Values estimated by a neural network for materials that may not exist.

WTaAgSi4O14 (Pc)
functional: ML-r²SCAN
modulus of rigidity: 43.4 GPa

Zr6Ni2Sb7As7 (Pmmn), (100) surface
functional: ML-r²SCAN
surface energy: 0.96 J/m²

Al4Mg5H2O12 (P212121)
functional: ML-HSE
estimated bandgap energy: 7.13 eV

GeMg3Be4Zn8Se16 (P-4m2)
functional: an ML model of an optimally tuned hybrid with spin-orbit coupling
estimated bandgap energy: 1.57 eV